Estimated by a model fitted to DFT

At the ML-estimated HSE06 level, the complex formed by I incorporated on the O sublattice and Sc incorporated on the Ti sublattice (I_O–Sc_Ti) in anatase TiO2 in I4_1/amd, tetragonal shows a binding energy (positive if they attract) (I_O(+1) + Sc_Ti(-1) → I_O–Sc_Ti(0)) of 0.19 eV.

At the ML-HSE06 level, interstitial Pd diffusion in Si (charge state +1) shows a migration barrier of 0.24 eV.

At the ML-estimated HSE06 level, the complex formed by Ba incorporated on the Be sublattice and interstitial H (Ba_Be–H_i) in wurtzite BeO in P6_3mc, hexagonal shows a binding energy (positive if they attract) (Ba_Be(0) + H_i(-1) → Ba_Be–H_i(-1)) of 0.64 eV.

According to ML-r²SCAN, Si-vacancy-assisted migration of Si-site Pd in orthorhombic NiSi has a migration barrier of 1.86 eV.

At the ML-predicted HSE06 level, the complex formed by N incorporated on the O sublattice and interstitial K (N_O–K_i) in cuprite (Cu2O) (remark: shallow levels aren't counted) shows a transition level above valence band (+1/0) of 0.11 eV.

At the ML-predicted HSE06 level, the complex formed by P incorporated on the O sublattice and interstitial F (P_O–F_i) in c-In2O3 shows a binding energy (positive if they attract) (P_O(+3) + F_i(-1) → P_O–F_i(+2)) of 1.39 eV.

At the estimated HSE06 level, the complex formed by Ga incorporated on the Hf sublattice and Zn incorporated on the Zr sublattice (Ga_Hf–Zn_Zr) in ordered Hf0.5Zr0.5O2 in Pc, monoclinic (an ordered alloy) (remark: shallow levels aren't counted) shows a transition level below conduction band (-1/-3) of 4.08 eV.

According to estimated HSE06, a vacancy of Al next to interstitial vanadium (V, which isn't a vacancy) in rhombohedral LaAlO3 in R-3c (remark: shallow levels aren't counted) has a transition level above valence band (-1/-2) of 4.2 eV.

According to ML-HSE06, the complex formed by Ge incorporated on the Si sublattice and interstitial Ni (Ge_Si–Ni_i) in 4H-SiC has a binding energy (positive if they attract) (Ge_Si(0) + Ni_i(-1) → Ge_Si–Ni_i(-1)) of 0.07 eV.

At the estimated HSE06 level, the complex formed by Mg incorporated on the Zn sublattice and Te incorporated on the O sublattice (Mg_Zn–Te_O) in ZnGaInO4 in P2/m, monoclinic (an ordered alloy) shows a binding energy (positive if they attract) (Mg_Zn(0) + Te_O(0) → Mg_Zn–Te_O(0)) of -0.06 eV.

According to ML-estimated HSE06, the complex formed by Be incorporated on the Al sublattice and interstitial Li (Be_Al–Li_i) in AlN has a binding energy (positive if they attract) (Be_Al(-1) + Li_i(+1) → Be_Al–Li_i(0)) of 1.19 eV.

At the ML-predicted HSE06 level, the complex formed by Na incorporated on the Y sublattice and interstitial N (Na_Y–N_i) in cubic Y2O3 shows a binding energy (positive if they attract) (Fermi level at the conduction band's bottom) of -1.55 eV.

At the ML-estimated HSE06 level, Ba migration by the interstitial mechanism in Ga2O3 in C2/m (β-phase, charge +2) shows a migration barrier of 1.01 eV.

According to ML-HSE06, the complex formed by Cl incorporated on the As sublattice and Si incorporated on the As sublattice (Cl_As–Si_As) in GaAs (remark: shallow levels aren't counted) has a transition level above valence band (+1/-1) of 1.21 eV.

At the estimated HSE06 level, the complex formed by Se incorporated on the O sublattice and interstitial F (Se_O–F_i) in ZnO shows a binding energy (positive if they attract) (Se_O(0) + F_i(-1) → Se_O–F_i(-1)) of 0.16 eV.

According to ML-predicted HSE06, the complex formed by La incorporated on the Zr sublattice and interstitial vanadium in m-ZrO2 has a binding energy (positive if they attract) (between neutral defects) of 3.83 eV.

According to ML-predicted r²SCAN, interstitial Sb diffusion in θ-Al2O3 (charge state +1) has a migration barrier of 0.48 eV.

According to ML-HSE06, the complex formed by Al incorporated on the Zn sublattice and F incorporated on the Se sublattice (Al_Zn–F_Se) in ZnSe (remark: shallow levels aren't counted) has a transition level above valence band (+2/0) of 1.75 eV.

At the ML-predicted HSE06 level, the complex formed by a Ga vacancy and interstitial Na (V_Ga–Na_i) in GaN shows a binding energy (positive if they attract) (v_Ga(-3) + Na_i(+1) → v_Ga–Na_i(-2)) of 3.18 eV.

According to ML-HSE06, B on Al's site next to a vacancy of Al in zinc-blende AlAs in F-43m has a binding energy (positive if they attract) (B_Al(0) + v_Al(-3) → B_Al–v_Al(-3)) of 0.03 eV.

According to estimated r²SCAN, interstitial Co diffusion in diamond-cubic C (charge state +2) has a migration barrier of 1 eV.

At the ML-predicted HSE06 level, the complex formed by As incorporated on the Ga sublattice and interstitial O (As_Ga–O_i) in GaSb shows a binding energy (positive if they attract) (As_Ga(+1) + O_i(0) → As_Ga–O_i(+1)) of 0.16 eV.

According to estimated HSE06, Sr on Mg's site next to interstitial Li in MgO in Fm-3m has a binding energy (positive if they attract) (Fermi level at the valence band's top) of -0.2 eV.

According to surrogate HSE06, In on Ti's site next to Zr on Sr's site in tetragonal SrTiO3 in I4/mcm has a binding energy (positive if they attract) (In_Ti(-1) + Zr_Sr(+2) → In_Ti–Zr_Sr(+1)) of 0.1 eV.

At the surrogate r²SCAN level, Pt migration by the interstitial mechanism in WSe2 in P63/mmc (bulk 2H, charge 0) shows a migration barrier of 1.28 eV.

At the surrogate HSE06 level, Pt migration by the interstitial mechanism in CaF2 in Fm-3m (fluorite-type, charge 0) shows a migration barrier of 1.09 eV.

According to ML-HSE06, the complex formed by Be incorporated on the La sublattice and Si incorporated on the La sublattice (Be_La–Si_La) in hexagonal La2O3 in P-3m1, trigonal has a binding energy (positive if they attract) (between neutral defects) of 4.17 eV.

According to estimated HSE06, the complex formed by S incorporated on the O sublattice and Ta incorporated on the Hf sublattice (S_O–Ta_Hf) in ferroelectric orthorhombic HfO2 has a binding energy (positive if they attract) (S_O(0) + Ta_Hf(-3) → S_O–Ta_Hf(-3)) of 1.03 eV.

At the surrogate HSE06 level, Re on B's site next to interstitial H in BN in F-43m (remark: shallow levels aren't counted) shows a transition level above valence band (0/-1) of 4.63 eV.

At the ML-HSE06 level, the complex formed by Sr incorporated on the Zn sublattice and interstitial Cu (Sr_Zn–Cu_i) in ZnTe shows a binding energy (positive if they attract) (Fermi level at the valence band's top) of 0.2 eV.

According to estimated HSE06, the complex formed by Ba incorporated on the Mo sublattice and P incorporated on the Mo sublattice (Ba_Mo–P_Mo) in molybdenite (MoS2) in P6_3/mmc, hexagonal (remark: shallow levels aren't counted) has a transition level below conduction band (-1/-2) of 0.5 eV.

According to ML-HSE06, the complex formed by As incorporated on the Si sublattice and interstitial Na (As_Si–Na_i) in zircon-type HfSiO4 has a binding energy (positive if they attract) (Fermi level at mid-gap) of -0.28 eV.